orthorhombic ZnBiCrSe$_4$ in No. 74 (absolute temperature 300 K) was studied in ML-r2SCAN, where its isotopically pure κ$_{ph}$ equals 3.8 W m-1 K-1.

Within ML-r2SCAN+rVV10, InVO$_4$(011) covered by Ag(111) (remark: this method failed a lab check) is found to have a W$_{sep}$ of 0.95 J/m^2.

CaMg$_2$As$_2$(0001) covered by Ni$_3$N(0001) was studied in ML-r2SCAN+rVV10 with HSE06 band edges (remark: this method failed a lab check), where its n-type Schottky barrier equals 0.64 eV.

Within ML-r2SCAN, amorphous Co73Zr10Mo11B6 (remark: a learned potential made the glass) is found to have a density of 8.63 g/cm3.